Calculated results with some random noise added

We ran approximate r2SCAN on interstitially diffusing Sn, q = +2 in Ga2O3 [C2/m] (β-phase) and found that its activation energy for migration (along [0 1 0]) is 1.41 eV.
When diffusing K interstitials in charge state +1 in ZrSiO4 [I41/amd] (zircon-type) is calculated with approximate HSE06, the energy barrier for diffusion (excluding formation) (along [0 0 1]) is 0.1 eV.
When diffusing Be interstitials with charge +2 in Al2O3 (θ-phase) is calculated with approximate r2SCAN, the migration barrier (along [0 1 0]) is 1.3 eV.
When vacancy-assisted diffusion of substitutional vanadium on Mo sites in Mo is calculated with approximate r2SCAN, the three-dimensional migration energy is 1.39 eV.
We ran approximate HSE06 on Mg substituting Ga and migrating via a Ga vacancy carrying total charge -4 in zinc-blende GaSb (remark: The guest and the vacancy have formal charges of one sign, so they may repel, and be kept together only by the definition; In r2SCAN a form with the empty site further from the guest, or the host further rearranged, lies up to 0.1 eV below the lowest compact form; The r2SCAN search in 128 sites also met a path whose top is at only about 1.6 eV) and found that its migration barrier (in all three dimensions) is 1.75 eV.
When In on the Zn site paired with a Zn vacancy, q = -1 in ZnTe [F-43m] (zinc-blende) is calculated with approximate r2SCAN, the migration energy (in all three dimensions) is 1.3 eV.
When the Ca_Y-V_Y pair in the -4 charge state in YOF [R-3m] (rhombohedral) is calculated with approximate HSE06 (remark: The guest and the vacancy have formal charges of one sign, so they may repel, and be kept together only by the definition), the migration energy (within the (0 0 1) plane) is 3.44 eV.
When F migration by the interstitial mechanism in SiC [F-43m] (3C, charge -1) is calculated with approximate r2SCAN (remark: At the lowest form or the saddle a carrier is only weakly bound, and spreads over much of the supercell; At the highest saddle the closed shell isn't the lowest electronic state), the kinetic barrier to long-range diffusion (in all three dimensions) is 3.1 eV.
When Ag_int with charge +1 in bulk 2H-MoS2 is calculated with approximate r2SCAN, the migration barrier (within the (0 0 1) plane) is 0.65 eV.
We ran approximate HSE06 on C atom at an interstitial site in the +4 charge state in Y2O3 [Ia-3] (bixbyite) and found that its rate-limiting migration barrier (in all three dimensions) is 2.09 eV.
We ran approximate r2SCAN on Pd_Cu bound to a nearest-neighbour Cu vacancy in fcc Cu and found that its diffusion barrier (in all three dimensions) is 1.07 eV.
When interstitial He diffusion in TiO2 [I41/amd] (anatase, charge 0) is calculated with approximate r2SCAN, the hopping barrier for long-range diffusion (in all three dimensions) is 0.4 eV.
When Si in interstitial configuration in the 0 charge state in BAs (zinc-blende) is calculated with approximate HSE06, the migration barrier (in all three dimensions) is 1.87 eV.
When Ni on Ti moving with a neighbouring V_Ti in Ti [P63/mmc] (hcp) is calculated with approximate r2SCAN, the hopping barrier for long-range diffusion (within the (0 0 1) plane) is 0.81 eV.
We ran approximate r2SCAN on Pd_i(0) in GaN [P63mc] (wurtzite) and found that its migration barrier (within the (0 0 1) plane) is 1.16 eV.
We ran approximate HSE06 on the -2 state of vacancy-assisted Ge on C sites (with V_C) in diamond and found that its activation energy for migration (in all three dimensions) is 8.28 eV.
We ran approximate r2SCAN on migration of interstitial Ca in BN [F-43m] (zinc-blende, charge +2) (remark: In r2SCAN a form with the displaced host atom further from the guest, or the host further rearranged, lies up to 0.3 eV below the lowest compact form) and found that its long-range migration barrier (in all three dimensions) is 2.34 eV.
We ran approximate r2SCAN on Cl_O + V_O complex in charge state +3 in ZrO2 (monoclinic) and found that its migration enthalpy (within the (1 0 0) plane) is 1.46 eV.
We ran approximate HSE06 on P-site As with an adjacent P vacancy in the +1 charge state in InP [F-43m] (zinc-blende) and found that its migration barrier (in all three dimensions) is 2.51 eV.
We ran approximate r2SCAN on B migration by the interstitial mechanism in GeO2 [P3121] (α-quartz, charge +3) (remark: r2SCAN's barrier changed by +0.32 eV from the smaller supercell to the larger, so it may not be converged in the cell's size) and found that its long-range migration barrier (along [0 0 1]) is 0.87 eV.
When N atom at an interstitial site with charge +1 in ZnSe (zinc-blende, unpaired electrons: 2) is calculated with approximate HSE06 (remark: If the spin changes on the way, to 0 unpaired electrons, the barrier in r2SCAN could be as low as 0.99 eV; If the spin changes on the way, to 0 unpaired electrons, the barrier in HSE06 could be as low as 1.06 eV; In r2SCAN, in the smaller cell, this record's own spin lies at only 0.99 eV at the highest saddle of the path with 0 unpaired electrons), the diffusion barrier (in all three dimensions) is 1.44 eV.
We ran approximate r2SCAN on Ga_La with a neighbouring V_La carrying total charge -3 in La2O3 [P-3m1] (hexagonal) and found that its hopping barrier for long-range diffusion (within the (0 0 1) plane) is 1.2 eV.
We ran approximate r2SCAN on Mg_Co + V_Co complex in CoSi2 (fluorite-type) and found that its migration barrier (in all three dimensions) is 2.88 eV.
When La on interstitial sites carrying total charge +3 in AlAs (zinc-blende) is calculated with approximate HSE06 (remark: In r2SCAN a form with the displaced host atom further from the guest, or the host further rearranged, lies up to 0.2 eV below the lowest compact form), the rate-limiting migration barrier (in all three dimensions) is 1.13 eV.